{"formula": "LiAlSi3C6", "sg": "P63mc", "xc": "ML-hybrid DFT (HSE06)", "estimated VBM–CBM gap [eV]": 2.28}
{"formula": "Mg2Ga5AgSe10", "sg": "Pc", "xc": "ML-hybrid DFT (HSE06)", "estimated VBM–CBM gap [eV]": 2.07}
{"formula": "Ga4CdAs4S", "sg": "I4mm", "xc": "ML-GW (G0W0 from HSE06)", "estimated VBM–CBM gap [eV]": 1.47}
{"formula": "Cd4Mg11GeTe16", "sg": "Pmm2", "xc": "ML-HSEsol", "estimated VBM–CBM gap [eV]": 1.76}
{"formula": "InCdAsTe", "sg": "Pmm2", "xc": "ML-HSEsol", "estimated VBM–CBM gap [eV]": 0.59}
{"formula": "MoCo2O5F10", "sg": "Pmma", "xc": "ML-hybrid DFT (HSE06)", "estimated VBM–CBM gap [eV]": 2.24}
{"formula": "YCaCs4Ge2I4Br9", "sg": "P21/c", "xc": "ML-DD-r2SCANH with spin-orbit coupling", "estimated VBM–CBM gap [eV]": 4.25}
{"formula": "CoAc4Cl5", "sg": "P4/n", "xc": "ML-hybrid DFT (HSE06)", "estimated VBM–CBM gap [eV]": 0.20}
{"formula": "BaNa2Fe2GeSe7", "sg": "Cmce", "xc": "ML-hybrid DFT (HSE06)", "estimated VBM–CBM gap [eV]": 2.03}
{"formula": "Ga3Ca2O6", "sg": "I-43m", "xc": "ML-hybrid DFT (HSE06)", "estimated VBM–CBM gap [eV]": 1.41}
{"formula": "La2GeMoO8", "sg": "I-4", "xc": "ML-hybrid DFT (HSE06)", "estimated VBM–CBM gap [eV]": 4.00}
{"formula": "Ir8Se7SO4", "sg": "Imm2", "xc": "ML-hybrid DFT (HSE06)", "estimated VBM–CBM gap [eV]": 0.21}